trigonal yttrium oxysulfide (Y₂O₂S) (P3̄m1), (0001) surface plane, from the bulk band edges by ML-r2SCAN → ionization potential (IP) 5.55 eV
P20S3 (Pc), (110) surface, from the bulk band edges by ML-HSE06 → ionization potential (IP) 5.81 eV
orthorhombic Ba₃BPSe₇ (Pnma), (010) surface plane, from the bulk band edges by ML-r²SCAN+rVV10 → ionization potential (IP) 5.45 eV
tetragonal yttrium fluorosulfide (YSF) (P4/nmm), (101) surface plane, from the bulk band edges by ML-r2SCAN → ionization potential (IP) 6.53 eV
Ba2VN3 (Cmce), (101) surface, from the bulk band edges by ML-HSE06 → ionization potential (IP) 2.62 eV
triclinic Tl₂U₃O₈(TeO₃)₂ (P1̄), (21̄2) surface plane, from the bulk band edges by ML-HSE06 → ionization potential (IP) 7.22 eV
NaRhO2 (R-3m), (10-14) surface, from the bulk band edges by ML-HSE06 → ionization potential (IP) 4.63 eV
monoclinic CsSrAsO₃ (P2₁/c), (101̄) surface plane, from the bulk band edges by ML-r2SCAN → ionization potential (IP) 4.29 eV
triclinic NiV₅(PO₄)₆ (P1), (010) surface plane, from the bulk band edges by ML-r²SCAN+U+rVV10 → ionization potential (IP) 5.83 eV
orthorhombic ordered Sr₁.₅Ca₀.₅Si (Ibam), (011) surface plane, from the bulk band edges by ML-HSE06 → ionization potential (IP) 3.08 eV
trigonal TlAgTeF₆ (P3), (022̄1) surface plane, from the bulk band edges by ML-HSE06 → ionization potential (IP) 7.30 eV
LiMnAlTe3 (Cm), (010) surface, from the bulk band edges by ML-HSE06 → ionization potential (IP) 5.89 eV